Approximate values from a learned model:

When monoclinic TmAgGeS₄ (P2₁) is calculated with ML-r2SCAN, the electron effective mass m* is 0.97 m_0.

When the AlAs–In₀.₁₈₇₅Al₀.₈₁₂₅As₀.₆₈₇₅Sb₀.₃₁₂₅ heterointerface, pseudomorphic on GaSb(001) is calculated with ML-HSE06 + spin-orbit coupling (remark: this method failed a lab check), the band offset CBM(In₀.₁₈₇₅Al₀.₈₁₂₅As₀.₆₈₇₅Sb₀.₃₁₂₅) − CBM(AlAs) is 0.31 eV.

We ran ML-r²SCAN+rVV10 with HSE06 band edges on a hexagonal YSi₂(10-10) contact on hexagonal ScN(11-20) (remark: this method failed a lab check) and found that its electron barrier height is 0.91 eV.

When RuSb on β-Ga2O3(100) is calculated with ML-r2SCAN, the energy per unit interface area is 1.32 J/m2.

We ran ML-DD-r²SCANH with spin-orbit coupling on monoclinic YHf₂SiS₄N₉ (Pm) and found that its estimated energy gap is 2.97 eV.

When an orthorhombic Ni₂Si(100) contact on rhombohedral ZnSnO₃(11-20) is calculated with ML-r²SCAN+rVV10 with HSE06 band edges (remark: this method failed a lab check), the electron barrier height is 0.06 eV.

When SiO₂/HfO₂ (amorphous, oxide dipole layer with Ce/Ta = 75/25) is calculated with ML-r2SCAN (remark: a learned potential made the glass; this method failed a lab check; the HfO2 is largely crystalline), the gate threshold voltage shift is -0.473 V.

We ran ML-r2SCAN on a-Al₂O₃ with an Os₃Ta metal gate, interfacial oxygen 4.5 nm⁻² (remark: a learned potential made the glass; this method failed a lab check) and found that its gate electrode EWF is 4.81 eV.

When the In₀.₆₈₇₅Ga₀.₃₁₂₅As₀.₆₂₅Sb₀.₃₇₅–Al₀.₅₆₂₅Ga₀.₄₃₇₅As₀.₁₂₅Sb₀.₈₇₅ heterointerface, pseudomorphic on AlP₀.₂₅Sb₀.₇₅(110) is calculated with ML-HSE06 + spin-orbit coupling (remark: this method failed a lab check), the band offset VBM(In₀.₆₈₇₅Ga₀.₃₁₂₅As₀.₆₂₅Sb₀.₃₇₅) − VBM(Al₀.₅₆₂₅Ga₀.₄₃₇₅As₀.₁₂₅Sb₀.₈₇₅) is 0.01 eV.

When GaAs0.0625P0.9375/Al0.9375Ga0.0625P on GaAs0.8125P0.1875(110) is calculated with ML-HSE06 + spin-orbit coupling (remark: this method failed a lab check), the band offset VBM(GaAs₀.₀₆₂₅P₀.₉₃₇₅) − VBM(Al₀.₉₃₇₅Ga₀.₀₆₂₅P) is 0.59 eV.

When hexagonal ScPd₆SiP₃ (P-6) is calculated with ML-r2SCAN, the estimated energy gap is 0.00 eV.

When Siᵢ migration in tetragonal Yb₅Si₃ (I4/mcm) (path: the easiest) is calculated with ML-r²SCAN on a learned potential's paths, the migration energy is 0.83 eV.

When P-43m Cu3VSe4(100) on Cmc21 ZrGeTe4(010) is calculated with ML-r²SCAN+rVV10 with HSE06 band edges, the band offset VBM(Cu₃VSe₄) − VBM(ZrGeTe₄) is -0.39 eV.

We ran ML-r2SCAN on a (11-20) slab of trigonal Mn₇BO₇N (P3m1) and found that its ionization potential is 3.85 eV.

We ran ML-r2SCAN on orthorhombic Zr₂Zn₅Ni₁₂Ge₉C (Cmcm) and found that its bulk modulus K is 158 GPa.

We ran an ML model of a dielectric-dependent hybrid + spin-orbit coupling on β-Al0.5In0.5GaO3/β-Al0.75Ga1.25O3 on β-Al0.5In0.5GaO3(−201) (remark: this method failed a lab check) and found that its band offset CBM(β-Al₀.₇₅Ga₁.₂₅O₃) − CBM(β-Al₀.₅In₀.₅GaO₃) is 0.29 eV.

We ran ML-r²SCAN+U on the (130) surface of W2O5 (I-4) and found that its surface energy σ is 0.97 J/m2.

We ran ML-r²SCAN+U+rVV10 on Na6Li6Te3O13 (P21) and found that its effective hole mass is 8.4 m_0.

We ran ML-r²SCAN+rVV10 on Co(0001) in contact with TiSi-terminated Ti₅Si₃(10−11) (remark: this method failed a lab check) and found that its work of separation W_sep is 3.80 J/m2.

We ran ML-r2SCAN on Zr20PbBi11 (Amm2) and found that its ħω_p is 2.08 eV.

We ran ML-r2SCAN on Pd dissolved in Ru at 600 K and found that its intergranular segregation free energy is -0.38 eV.

We ran ML-r²SCAN+rVV10 on orthorhombic Rb₂WOS₃ (Immm) and found that its formation energy from the elements is -1.42 eV per atom.

When Ag(111) in contact with YB-terminated YB₂(11−21) is calculated with ML-r²SCAN+rVV10 (remark: this method failed a lab check), the work of separation W_sep is 2.14 J/m2.

We ran ML-HSE06 on amorphous Sc2O3/La2O3-doped SiO2 (6.7 mol% Sc2O3 and 5 mol% La2O3) (remark: a learned potential made the glass) and found that its estimated energy gap including band tails is 5.84 eV.

When the BaSn₀.₇₅Ge₀.₂₅O₃–BiScO₃ heterointerface, pseudomorphic on SrTiO₃(001) is calculated with an ML model of a dielectric-dependent hybrid + spin-orbit coupling (remark: this method failed a lab check), the band offset CBM(BiScO₃) − CBM(BaSn₀.₇₅Ge₀.₂₅O₃) is 2.11 eV.

We ran ML-r²SCAN+rVV10 with HSE06 band edges on Zr(0001) in contact with 4H-type SiC(10−10) and found that its electron barrier height is 1.47 eV.

We ran ML-r²SCAN+rVV10 with HSE06 band edges on Ag(111) in contact with BaO(001) and found that its electron barrier height is 2.05 eV.

When amorphous Li88Zr8La4 oxide is calculated with ML-r²SCAN+rVV10 (remark: a learned potential made the glass), the elastic modulus (E) is 78 GPa.

When trigonal LaInW₂O₈ (P-3m1) is calculated with ML-r²SCAN+U, the shear modulus of elasticity is 10.9 GPa.

When orthorhombic CsLiHBr₃ (Cmcm) is calculated with ML-r²SCAN+rVV10, the formation energy from the elements is -1.38 eV per atom.

When tetragonal Pd₄Ag₃Bi (I4/mmm) is calculated with ML-r2SCAN, the ħω_p is 4.98 eV.

When Fe₀.₅₆W₀.₃₁Zr₀.₁₃ amorphous alloy is calculated with ML-r2SCAN (remark: a learned potential made the glass), the density (d) is 11.52 g cm⁻³.